Formula	Symmetry	Functional	Theoretical maximum power conversion efficiency of a 0.5 μm thick solar cell from direct absorption [%]
KCr5O8	C2/m	ML-r2SCAN+U shifted to the HSE06 gap	0.0